compound, symmetry, case, theory, remark, result
BaTe7P10, "P1, no. 1", "substitutional La impurity at the Ba site, in the growth that favours it most", ML-r²SCAN with HSE06 band edges, further charges may be stable, formation energy with the Fermi level at midgap 0.67 eV
RuMoS4, "P-3c1, no. 165", "substitutional Sn impurity at the Mo site, in the growth that favours it most", ML-r²SCAN+rVV10 with HSE06 band edges, further charges may be stable, formation energy with the Fermi level at midgap 2.27 eV
Sr5Ta4O15, "P-3m1, no. 164", "substitutional Ca impurity at the Sr site, in the growth that favours it most", ML-r²SCAN with HSE06 band edges, further charges may be stable, formation energy with the Fermi level at midgap 0.22 eV
BeGeN2, "R3m, no. 160", "native Ge interstitial, in the growth that favours it most", ML-r²SCAN with HSE06 band edges, further charges may be stable, formation energy with the Fermi level at midgap 7.40 eV
Li2WO4, R-3, interstitial H, "an ML model of the study of a defect (r²SCAN, against HSE06's band edges)", further charges may be stable, E_f(defect) at EF = (EV + EC)/2 for the most favorable chemical potentials 1.20 eV
CsAgO, "I4/mmm, no. 139", "substitutional F impurity at the O site, in the growth that favours it most", ML-r²SCAN+rVV10 with HSE06 band edges, further charges may be stable, formation energy with the Fermi level at midgap 2.20 eV
MgSiN2, "Pna21, no. 33", "substitutional vanadium impurity at the Mg site, in the growth that favours it most", ML-r²SCAN with HSE06 band edges, further charges may be stable, formation energy with the Fermi level at midgap 1.52 eV
Lu3AlO6, "R-3, no. 148", Ga interstitial, "an ML model of the study of a defect (r²SCAN, against HSE06's band edges)", further charges may be stable, E_f(defect) at EF = (EV + EC)/2 for the most favorable chemical potentials 3.53 eV
BaGe2P2, "P42mc, no. 105", "H interstitial, in the growth that favours it most", ML-r²SCAN with HSE06 band edges, further charges may be stable, formation energy with the Fermi level at midgap 1.34 eV
BaGe(PO4)2, "C2/m, no. 12", "substitutional S impurity at the O site, in the growth that favours it most", ML-r²SCAN with HSE06 band edges, further charges may be stable, formation energy with the Fermi level at midgap 1.22 eV
RbBSe3, "P21/c, no. 14", "substitutional P impurity at the Se site, in the growth that favours it most", ML-r²SCAN+rVV10 with HSE06 band edges, further charges may be stable, formation energy with the Fermi level at midgap 1.08 eV
BeCdSi2As4, I-4, Ge on As's site, "an ML model of the study of a defect (r²SCAN, against HSE06's band edges)", further charges may be stable, E_f(defect) at EF = (EV + EC)/2 for the most favorable chemical potentials 0.64 eV